Machine-learning estimates, not calculations

| Compound | Symmetry | System | Functional | Remark | Result |
|---|---|---|---|---|---|
| wurtzite GaN | - | nearest-neighbour pair of Ba occupying one Ga site and the F_i defect | estimated HSE06 | shallow levels aren't counted | position of the +1/0 level above the VBM 0.38 eV |
| monoclinic HfO2 | - | In substituting for Hf with an interstitial Be atom as its nearest neighbour | estimated HSE06 | shallow levels aren't counted | ε(-2/-3) above the valence band maximum 5.63 eV |
| HfZrO4 | Pc | Li substituting for Zr paired with the Hf vacancy, an ordered alloy | ML-HSE06 | shallow levels aren't counted | transition level for -4/-5 relative to the VBM 2.28 eV |
| α-Al2O3 | - | nearest-neighbour configuration of the Mg-on-Al substitution and one Mg atom in place of a host Al atom | ML-predicted HSE06 | shallow levels aren't counted | energy of the +1/0 transition above the valence band top 0.33 eV |
| 3C-SiC | - | extra O atom between lattice sites and Be at a site normally held by Si on neighbouring sites | ML-HSE06 | shallow levels aren't counted | 0/-1 charge-state transition energy above the VBM 1.17 eV |
| monoclinic ZrO2 | P21/c | Ga_Zr-Fe_i pair | estimated HSE06 | shallow levels aren't counted | transition level for +2/+1 relative to the VBM 1.93 eV |
| diamond cubic Si | - | complex of Ca replacing a Si atom and an extra, interstitial Co atom | ML-estimated HSE06 | shallow levels aren't counted | E(+1/0) − E_VBM 0.43 eV |
| A-La2O3 | - | complex of a Re_La substitution and a zirconium atom occupying a lanthanum site | ML-estimated HSE06 | shallow levels aren't counted | E(+4/+3) − E_VBM 1.68 eV |
| bixbyite In2O3 | - | C on In's site next to Cu on In's site | surrogate HSE06 | shallow levels aren't counted | transition level above valence band (+1/0) 1.14 eV |
| β-Ga2O3 | - | O at an interstitial site as a nearest neighbour of interstitial Cu | ML-estimated HSE06 | shallow levels aren't counted | transition level above valence band (0/-1) 2.83 eV |
| alpha-quartz SiO2 | P3221 | Al on Si's site next to Fe on Si's site | estimated HSE06 | shallow levels aren't counted | -1/-2 thermodynamic level (from VBM) 3.65 eV |
| zircon (ZrSiO4) | - | Te at an O site next to a K atom at an interstitial site | surrogate HSE06 | shallow levels aren't counted | transition level above valence band (+3/+2) 1.39 eV |
| zinc-blende InP | - | As on In's site next to Fe on In's site | estimated HSE06 | shallow levels aren't counted | energy of the +2/+1 transition above the valence band top 0.15 eV |
| bulk hexagonal BN | - | Fe_i interstitial beside C at a N site | estimated HSE06 | shallow levels aren't counted | thermodynamic charge transition level (0/-1) from the valence band 5.01 eV |
| bulk 2H-MoS2 | - | Nb substituting for Mo beside Ga at a S site | ML-predicted HSE06 | shallow levels aren't counted | +1/0 ionization level above the VBM 0.12 eV |
| beta-Si3N4 | - | complex of strontium at a silicon site and a carbon atom at an interstitial site | surrogate HSE06 | shallow levels aren't counted | E(0/-1) − E_VBM 2.43 eV |
| w-AlN | - | complex of Cl replacing a N atom and Mn replacing an Al atom | surrogate HSE06 | shallow levels aren't counted | location of ε(0/-1) above the valence band edge 5.29 eV |
| cubic BAs | F-43m | single F interstitial as a nearest neighbour of In at a site normally held by B | ML-predicted HSE06 | shallow levels aren't counted | +1/-1 level relative to the VBM 0.41 eV |
| diamond | - | complex of Mg on the C site and an extra, interstitial Li atom | ML-HSE06 | shallow levels aren't counted | energy of the 0/-1 transition above the valence band top 2.11 eV |
| crystalline InGaZnO4, with Ga and Zn ordered in rows | - | Se_O substitutional defect as a nearest neighbour of a single Si atom replacing Ga | ML-estimated HSE06 | shallow levels aren't counted | energy of the +3/+2 transition above the valence band top 0.41 eV |
| tetragonal SrTiO3 | - | complex of substitutional As on the Sr sublattice and Fe in place of one Ti atom | ML-HSE06 | shallow levels aren't counted | +2/0 charge-state transition energy above the VBM 1.44 eV |